Machine-learning estimates for known or invented materials

Crystal	Symmetry	System	Functional	Remark	Result
Np5Rb2CsO16	C2/m, #12	-	ML-r²SCAN	-	hole mass 18 m_e
BiY2TeO8	Cmmm, #65	-	ML-r2SCAN+rVV10	-	bulk modulus 157 GPa
Ag5Sb	P-62m	(0001) surface	ML-RPBE	-	adsorption energy of Cl by RPBE -0.4 eV
Ti12Ta8Li10C25	R-3m, #166	C–Ti exchange defect, charge: 0	ML-r²SCAN	-	energy to exchange two nearby atoms 6.7 eV
Pt11Pd2Sc2Mg	P-3m1, #164	-	ML-r²SCAN	-	formation energy -0.7 eV/atom
Sc on BeTe(001)	-	-	ML-r²SCAN	-	interface energy -1.1 J/m²
Ag(001)/scheelite-type CaWO4(001) interface	-	-	ML-r2SCAN+rVV10 with HSE06 band edges	-	electron barrier 1.0 eV
W2Bi6Al12Nb3Ti	P3m1, #156	-	ML-r²SCAN	-	bulk modulus 96 GPa
AgInTe2	I-42d	(110) surface	ML-r2SCAN+rVV10	-	surface energy 0.4 J/m2
Cu3Pd2Ge3	Pmmm, #47	-	ML-r²SCAN	-	bulk modulus 135 GPa
SiNbSe2	P63/mmc	-	ML-r²SCAN	-	plasma frequency 3.3 eV
AgVO2(SeO4)·H2O	P21/c, #14	-	ML-HSE06	-	predicted band gap 3.0 eV
a-La-Se-Zr-Al (27 at.% Se, 21 at.% Zr and 15 at.% Al, balance La)	-	-	ML-r2SCAN+rVV10	a learned potential made the glass	density 5.8 g/cm³
a-As-Se-Si-S (31 at.% Se, 28 at.% Si and 7 at.% S, balance As)	-	-	ML-r2SCAN+D3	a learned potential made the glass	formation energy -0.2 eV/atom
WAlDyO6	P-3m1, #164	carriers: holes	ML-HSE06 with spin-orbit coupling where it matters, averaged at 300 K, over all directions	-	mean hole mass in HSE06 2.4 mₑ
Sn2Ni2Mg	Cmcm, #63	-	ML-r²SCAN	-	formation energy -0.2 eV/atom
amorphous Al60N22B12Si6 oxide	-	-	ML-r2SCAN with HSE06's shift	a learned potential made the glass; this method failed a lab check	predicted Tauc gap 4.9 eV
TbSO3Cl	Pnma, #62	-	ML-r²SCAN	-	static dielectric constant 8
LaNaCs2F6	Fm-3m, #225	-	ML-GW (G0W0@r2SCAN)	-	predicted band gap 11.2 eV
a-Se-Ge-Sb (39 at.% Ge and 20 at.% Sb, balance Se)	-	-	ML-r2SCAN+rVV10	a learned potential made the glass	density 5.1 g/cm³
Au(111)/B-type pentoxide-type Ta2O5(111) interface	-	-	ML-r2SCAN+rVV10 with HSE06 band edges	-	electron barrier 1.6 eV
Cu(111) on TiO2(101) (anatase structure)	-	-	ML-r2SCAN+rVV10 with HSE06 band edges	-	electron barrier 0.1 eV
Ta2BaF12	P-1, #2	vacancy on the F sublattice (V_F)	ML-r2SCAN+rVV10 with HSE06 band edges	further charges may be stable	transition level above valence band (+1/0) 6.6 eV
monoclinic MgBa2Si2O7	-	substitutional As on the Si site (As_Si), at the chemical potential limit most favorable to the defect	ML-r2SCAN with HSE06 band edges	further charges may be stable	formation energy with Fermi level in mid gap 0.9 eV